Estimated by a model fitted to DFT

[surrogate r²SCAN+rVV10] P6/mmm SrPd5(0001)/R-3m Ba3P2O8(0001) (remark: this method failed a lab check: work of separation): work of separation W_sep = 1.1 J/m²
[surrogate r²SCAN+rVV10] Fm-3m Pd(100)/Cmcm LaRh(111): work of separation W_sep = 3.5 J/m²
[surrogate r²SCAN+rVV10] C2/m Al2O3(100)/Pnma K2SO4(001): work of separation W_sep = 0.4 J/m²
[surrogate r²SCAN+rVV10] I4/mmm In(101)/F-43m BP(111)A (remark: this method failed a lab check: work of separation): work of separation W_sep = 1.5 J/m²
[surrogate r²SCAN+rVV10] P-4m2 CdZnTe2(001) [zincblende (100)]/F-43m CdSe(110): work of separation W_sep = 0.4 J/m²
[surrogate r²SCAN+rVV10] Nb(110) on ScPO4(100) (zircon structure) (remark: this method failed a lab check: a work of adhesion's change between two substrates): work of separation W_sep = 1.2 J/m²
[surrogate r²SCAN+rVV10] P63/mmc Nd(0001)/I4/mmm HfH2(112): work of separation W_sep = 2.3 J/m²
[surrogate r²SCAN+rVV10] Fm-3m ErAs(100)/Fm-3m Li2S(110) (remark: this method failed a lab check: work of separation): work of separation W_sep = 0.6 J/m²